Output of a DFT surrogate for possibly hypothetical materials (not simulated directly).

At the ML-r2SCAN+rVV10 level, Ba2SrSb2 (Pnma) (temperature: 300) shows a Tr(κL)/3 of the isotopically pure material at room temperature (BTE, r2SCAN functional) of 0.5 W/m·K.
According to ML-RPBE, the (101) surface of Er2VC3 (Pnma) has a COOH adsorption energy (RPBE) of -2.2 eV.
According to ML-r2SCAN+rVV10, Ag–Te glass (9 at.% Ag and 91 at.% Te) (remark: a learned potential made the glass) has a formation energy of 0.1 eV per atom.
At the ML-r2SCAN level, the Ge (111)/Rh3Se8 interface shows a γ_int of 0.4 J/m².
According to ML-r2SCAN, TlGd(VO4)2 (I-4m2) has a hole effective mass mh* of 4 m₀.
According to ML-r2SCAN, the (010) surface of Ag2Zr(SO3)2F2 (Cmce) (from the bulk band edges) has a valence band maximum below the vacuum level of 5.6 eV.
At the ML-r2SCAN level, a pair of Si_Os and Os_Si antisite defects in SrOs2Si2 (I4/mmm) (charge: 0) shows an energy cost of swapping two nearby atoms of 3.3 eV.
At the ML-r2SCAN level, a (0 1 0)-oriented LiLuW2O8 surface (P2/c) (from the bulk band edges) shows a valence band maximum below the vacuum level of 7.9 eV.
At the ML-r2SCAN+rVV10 with HSE06 band edges level, graphite/1L-GaTe (remark: this method failed a lab check) shows an electron barrier height of 1.0 eV.
According to ML-r2SCAN+U+rVV10, RbMnFeCl6 (P312) has a me* of 17 m₀.
At the ML-r2SCANh level, Mg3Al2N4 (C2/c) shows an εs of 14.
According to ML-r2SCAN+rVV10, BL As2S3 (remark: this method failed a lab check) has a work of separation of 0.26 J/m².
At the ML-r2SCAN+rVV10 level, orthorhombic NiSi (001) on top of fcc Co (110), fit 2 (remark: this method failed a lab check) shows a work of separation of 4.2 J/m².
According to ML-r2SCAN, Ge–Si–Te–Se glass (19 at.% Ge, 27 at.% Si, 33 at.% Te and 21 at.% Se) (remark: a learned potential made the glass) has an εs of 13.
At the ML-r2SCAN+rVV10 with HSE06 band edges level, CuPd (110)/LaInO3 (100) shows an electron barrier height of 1.9 eV.
According to ML-HSE06 + spin-orbit coupling, the In0.0625Ga0.9375As/Al0.4375Ga0.5625As heterojunction, (001) orientation, at the in-plane lattice constant of CdTe (remark: this method failed a lab check) has a band offset VBM(In0.0625Ga0.9375As) − VBM(Al0.4375Ga0.5625As) of 0.2 eV.
At the ML-PBEsol level, the (111) surface of Y2NiAuAl4 (Amm2) shows a surface energy per unit area of 1.6 J/m².
According to ML-r2SCAN+rVV10, ThTl2Ag2Ge3Se7S4 (P1) has a hole effective mass mh* of 1.9 m₀.
At the ML-r2SCAN+rVV10 level, La6BiSb3Te2 (C2/m) shows a plasma frequency of 3.3 eV.
According to ML-HSE06 + spin-orbit coupling, the In0.625Al0.375As/GaAs0.3125Sb0.6875 heterojunction, (001) orientation, at the in-plane lattice constant of In0.75Al0.25As (remark: this method failed a lab check) has a band offset CBM(GaAs0.3125Sb0.6875) − CBM(In0.625Al0.375As) of 0.2 eV.
According to ML-r2SCAN0, Lu4Be3O9 (P2_1/c) (remark: without LO-TO splitting) has an ω_max(Γ) of 1033 cm^-1.
At the ML-r2SCAN level, Gd3Mg3Zr2AlW3 (R-3m) shows an elastic shear modulus of 40 GPa.
At the ML-r2SCAN+rVV10 level, Ge–Te glass (79 at.% Ge and 21 at.% Te) (remark: a learned potential made the glass) shows an E of 53 GPa.
At the ML-r2SCAN level, a pair of Ba_Ca and Ca_Ba antisite defects in double perovskite Ba2CaMoO6 (charge: 0) shows an energy cost of swapping two nearby atoms of 3.1 eV.
At the ML-r2SCAN+rVV10 level, P4/mmm NbRu(110) on P63mc CdS(10-10) (remark: this method failed a lab check) shows a work of separation of 2.1 J/m².
According to ML-r2SCAN+U, Mn(TeO3)2 (P2_1) has an elastic shear modulus of 30 GPa.
At the ML model of a learned potential level, amorphous Al51Ta38Si7Ti4 oxide shows a density ρ of 4.9 g cm⁻³.
According to ML-r2SCAN, Sb4GeSe8 (F-43m) has an elastic shear modulus of 8 GPa.
At the ML-r2SCAN and HSE06 level, BaTc2ZnF8 (Pnma) shows an εs of 9.
At the ML-r2SCAN+rVV10 level, a (1 0 0)-oriented CsAs2O3 surface (Pnnm) shows a surface energy per unit area of 0.2 J/m².
According to ML-HSE06, MgIn2SiN4 (I-42m) has an electronic dielectric constant of 5.2.
According to ML-r2SCAN, NiMo on amorphous ZrO2 (remark: a learned potential made the glass) has an ideal work of separation with unrelaxed surfaces of 2.5 J/m².